Estimated by a model fitted to DFT

| crystal | method | remark | result |
|---|---|---|---|
| CoGe(001)/AlSb(110) junction | ML-r2SCAN+rVV10 | this method failed a lab check: work of separation | separation work 2.14 J/m2 |
| RuO2(100)/YB12(110) junction | ML-r2SCAN+rVV10 | - | separation work 4.32 J/m2 |
| Cu(001) on MgSiN2(100) (β-NaFeO2 structure) | ML-r2SCAN+rVV10 | this method failed its lab check | ideal work of separation (W_sep) 1.92 J/m2 |
| Ag2MoO4(111)/ZnO(0001)A junction | ML-r2SCAN+rVV10 | - | separation work 1.17 J/m2 |